Rough figures, taken from calculations and perturbed at random.

With approximate HSE06, the migration energy in the (0 0 1) plane for As migration by the interstitial mechanism in WSe2 (P63/mmc, bulk 2H, charge 0, unpaired electrons: 1) is about 1.1 eV.
Approximate HSE06 predicts the ΔE_m ([0 0 1] direction) for Be hopping between interstitial positions in rutile SnO₂ (P4₂/mnm, No. 136, q=+2) to be 0.8 eV.
The approximate r²SCAN prediction for the migration energy in the (0 0 1) plane of Ru hopping between interstitial positions in hexagonal BN (P6₃/mmc, No. 194, q=+2) is about 2.4 eV.
For W hopping between interstitial positions in zircon-type HfSiO₄ (I4₁/amd, No. 141, q=+6), we find the approximate HSE06 ΔE_m ([0 0 1] direction) to be 1.6 eV.
The approximate HSE06 prediction for the migration energy (E_m) for three-dimensional transport of Cu migration by the interstitial mechanism in CdTe (F-43m, zinc-blende, charge +1) is 0.62 eV.
As for Cr migration by the interstitial mechanism in WS2 (P63/mmc, bulk 2H, charge +1, unpaired electrons: 5), the migration energy in the (0 0 1) plane with approximate r²SCAN comes out at about 1.2 eV.
[approximate r²SCAN] The migration energy (E_m) for three-dimensional transport for Ru hopping between interstitial positions in 3C-SiC (F-43m, No. 216, q=+2) is about 2.93 eV.
